ML estimates for possibly hypothetical materials (not simulated directly).

[ML-r2SCAN meta-GGA] Cu3V in contact with a-SiO2 (remark: a learned potential made the glass): unrelaxed work of separation = 0.5 J/m²
[ML-r2SCAN meta-GGA] Fe3Zr in contact with a-ZrO2 (remark: a learned potential made the glass): unrelaxed work of separation = 3.4 J/m²
[ML-r2SCAN meta-GGA] Ga3Al in contact with a-SiO2 (remark: a learned potential made the glass): unrelaxed work of separation = 0.4 J/m²
[ML-r2SCAN meta-GGA] crystalline HfTi in contact with a-HfO2 (remark: a learned potential made the glass): unrelaxed work of separation = 4.3 J/m²
[ML-r2SCAN meta-GGA] In3Ti in contact with a-HfSiO4 (remark: a learned potential made the glass): unrelaxed work of separation = 0.5 J/m²
[ML-r2SCAN meta-GGA] AlCu on amorphous HfO2 (remark: a learned potential made the glass): unrelaxed work of separation = 1.9 J/m²
[ML-r2SCAN meta-GGA] largely disordered CrMg on amorphous Al2O3 (remark: a learned potential made the glass): unrelaxed work of separation = 2.6 J/m²
[ML-r2SCAN meta-GGA] crystalline Hf3MoN4 in contact with a-HfO2 (remark: a learned potential made the glass): unrelaxed work of separation = 2.4 J/m²
[ML-r2SCAN meta-GGA] CuTl on amorphous Al2O3 (remark: a learned potential made the glass): unrelaxed work of separation = 0.3 J/m²
[ML-r2SCAN meta-GGA] crystalline Hf3Sr on amorphous HfSiO4 with 7 O/nm² between them (remark: a learned potential made the glass): unrelaxed work of separation = 2.2 J/m²
[ML-r2SCAN meta-GGA] Ru3Ta on amorphous SiO2 (remark: a learned potential made the glass): unrelaxed work of separation = 1.2 J/m²
[ML-r2SCAN meta-GGA] Ti3Rh in contact with a-Al2O3, with 4.5 interfacial O atoms per nm² (remark: a learned potential made the glass): unrelaxed work of separation = 3.0 J/m²
[ML-r2SCAN meta-GGA] TcPt on amorphous HfO2 (remark: a learned potential made the glass): unrelaxed work of separation = 2.2 J/m²
[ML-r2SCAN meta-GGA] Ta3Cd in contact with a-HfO2 (remark: a learned potential made the glass): unrelaxed work of separation = 1.7 J/m²
[ML-r2SCAN meta-GGA] crystalline Ta3MoN4 in contact with a-Al2O3 (remark: a learned potential made the glass): unrelaxed work of separation = 1.1 J/m²
[ML-r2SCAN meta-GGA] crystalline Hf3TaN4 in contact with a-HfO2 (remark: a learned potential made the glass): unrelaxed work of separation = 1.4 J/m²